Machine-learning estimates, not calculations

Compound	System	Method	Binding energy of the complex formed via Li_Hf(-1) + Zr_Hf(0) → Li_Hf–Zr_Hf(-1) [eV]
monoclinic HfO2	complex of Li at a site normally held by Hf and the Zr-on-Hf substitution at nearest-neighbour separation	ML-predicted HSE06	0.07